# Neural-network predictions

Calculations on the PtAuTiTe6(0001) surface [P312] with ML-RPBE yield a vacuum work function of 4.87 eV.
With ML-r2SCAN+rVV10, we obtain for the Ba6H8S(11-26) surface [R-3] a vacuum work function of 2.18 eV.